{"compound": "a-Se-Si-As (5 at.% Si and 4 at.% As, balance Se)", "method": "ML-r2SCAN meta-GGA", "remark": "a learned potential made the glass", "εs": 7.9}
{"compound": "amorphous tin silicon zirconium gallium oxide (Si/(Sn+Si+Zr+Ga) = 0.28, Zr/(Sn+Si+Zr+Ga) = 0.19, Ga/(Sn+Si+Zr+Ga) = 0.1)", "method": "ML-r2SCAN meta-GGA", "remark": "a learned potential made the glass", "εs": 11.8}
{"compound": "a-Hf0.67La0.18Zr0.15OxNy (N/(N+O) = 0.35)", "method": "ML-r2SCAN meta-GGA", "remark": "a learned potential made the glass", "εs": 24.4}
{"compound": "amorphous silicon niobium germanium aluminum oxide (Nb/(Si+Nb+Ge+Al) = 0.14, Al/(Si+Nb+Ge+Al) = 0.08, Ge/(Si+Nb+Ge+Al) = 0.07)", "method": "ML-r2SCAN meta-GGA", "remark": "a learned potential made the glass", "εs": 5.02}
{"compound": "amorphous Si67P33 oxide", "method": "ML-r2SCAN meta-GGA", "remark": "a learned potential made the glass", "εs": 4.17}
{"compound": "a-ITZO (Sn:In:Zn = 49:46:5)", "method": "ML-r2SCAN meta-GGA", "remark": "a learned potential made the glass", "εs": 15.4}
{"compound": "a-Se-Sb-Ge-S (26 at.% Sb, 21 at.% Ge and 16 at.% S, balance Se)", "method": "ML-r2SCAN meta-GGA", "remark": "a learned potential made the glass", "εs": 19.1}
{"compound": "amorphous silicon boron calcium oxide (B/(Si+B+Ca) = 0.4, Ca/(Si+B+Ca) = 0.17)", "method": "ML-r2SCAN meta-GGA", "remark": "a learned potential made the glass", "εs": 5.34}
{"compound": "amorphous tantalum bismuth titanium oxide (Bi/(Ta+Bi+Ti) = 0.38, Ti/(Ta+Bi+Ti) = 0.07)", "method": "ML-r2SCAN meta-GGA", "remark": "a learned potential made the glass", "εs": 24.4}
{"compound": "amorphous barium silicon oxide (Si/(Ba+Si) = 0.36)", "method": "ML-r2SCAN meta-GGA", "remark": "a learned potential made the glass", "εs": 13.0}
{"compound": "a-Se-As-Te (19 at.% As and 6 at.% Te, balance Se)", "method": "ML-r2SCAN meta-GGA", "remark": "a learned potential made the glass", "εs": 11.1}
{"compound": "amorphous P46Sn31In23 oxide", "method": "ML-r2SCAN meta-GGA", "remark": "a learned potential made the glass", "εs": 9.2}
{"compound": "amorphous tantalum barium silicon zirconium oxide (Ba/(Ta+Ba+Si+Zr) = 0.24, Si/(Ta+Ba+Si+Zr) = 0.21, Zr/(Ta+Ba+Si+Zr) = 0.06)", "method": "ML-r2SCAN meta-GGA", "remark": "a learned potential made the glass", "εs": 13.7}
{"compound": "amorphous Bi69B22P9 oxide", "method": "ML-r2SCAN meta-GGA", "remark": "a learned potential made the glass", "εs": 21.4}
{"compound": "amorphous Lu57Y43 oxide", "method": "ML-r2SCAN meta-GGA", "remark": "a learned potential made the glass", "εs": 16.7}
{"compound": "a-Se-Sn-S (15 at.% Sn and 15 at.% S, balance Se)", "method": "ML-r2SCAN meta-GGA", "remark": "a learned potential made the glass", "εs": 9.2}
{"compound": "a-BSiON (33.6 at.% B, 9.5 at.% Si, 31.9 at.% O and 25 at.% N)", "method": "ML-r2SCAN meta-GGA", "remark": "a learned potential made the glass", "εs": 4.50}
{"compound": "amorphous Nb69Si31 oxide", "method": "ML-r2SCAN meta-GGA", "remark": "a learned potential made the glass", "εs": 13.8}
{"compound": "a-Se-Ca-Te (29 at.% Ca and 25 at.% Te, balance Se)", "method": "ML-r2SCAN meta-GGA", "remark": "a learned potential made the glass", "εs": 19.1}
{"compound": "a-AlHfLaON (27 at.% Al, 8.3 at.% Hf, 8.3 at.% La, 30.5 at.% O and 26 at.% N)", "method": "ML-r2SCAN meta-GGA", "remark": "a learned potential made the glass", "εs": 15.7}
{"compound": "a-Te-Si-Ge-Sb (13 at.% Si, 8 at.% Ge and 6 at.% Sb, balance Te)", "method": "ML-r2SCAN meta-GGA", "remark": "a learned potential made the glass", "εs": 22.0}
{"compound": "amorphous indium germanium phosphorus oxide (Ge/(In+Ge+P) = 0.32, P/(In+Ge+P) = 0.17)", "method": "ML-r2SCAN meta-GGA", "remark": "a learned potential made the glass", "εs": 10.9}
{"compound": "amorphous W30Zn29As24In17 oxide", "method": "ML-r2SCAN meta-GGA", "remark": "a learned potential made the glass", "εs": 11.3}
{"compound": "amorphous Zr73La15Sr12 oxide", "method": "ML-r2SCAN meta-GGA", "remark": "a learned potential made the glass", "εs": 22.3}
{"compound": "a-Se-Te-Sb (39 at.% Te and 22 at.% Sb, balance Se)", "method": "ML-r2SCAN meta-GGA", "remark": "a learned potential made the glass", "εs": 33.2}
{"compound": "amorphous hafnium tantalum yttrium calcium oxide (Ta/(Hf+Ta+Y+Ca) = 0.22, Y/(Hf+Ta+Y+Ca) = 0.19, Ca/(Hf+Ta+Y+Ca) = 0.02)", "method": "ML-r2SCAN meta-GGA", "remark": "a learned potential made the glass", "εs": 19.3}
{"compound": "amorphous titanium gallium tantalum oxide (Ga/(Ti+Ga+Ta) = 0.37, Ta/(Ti+Ga+Ta) = 0.07)", "method": "ML-r2SCAN meta-GGA", "remark": "a learned potential made the glass", "εs": 20.6}
{"compound": "amorphous Zn52Hf21Si18Y9 oxide", "method": "ML-r2SCAN meta-GGA", "remark": "a learned potential made the glass", "εs": 13.2}
{"compound": "a-TiLaON (27.5 at.% Ti, 12.9 at.% La, 29.8 at.% O and 29.8 at.% N)", "method": "ML-r2SCAN meta-GGA", "remark": "a learned potential made the glass", "εs": 31.0}
{"compound": "amorphous Zr75Si18Sc7 oxide", "method": "ML-r2SCAN meta-GGA", "remark": "a learned potential made the glass", "εs": 19.0}
{"compound": "amorphous tin indium boron gallium oxide (In/(Sn+In+B+Ga) = 0.26, B/(Sn+In+B+Ga) = 0.18, Ga/(Sn+In+B+Ga) = 0.14)", "method": "ML-r2SCAN meta-GGA", "remark": "a learned potential made the glass", "εs": 13.1}
{"compound": "amorphous Ni73Ge23Zr4 oxide", "method": "ML-r2SCAN meta-GGA", "remark": "a learned potential made the glass", "εs": 11.6}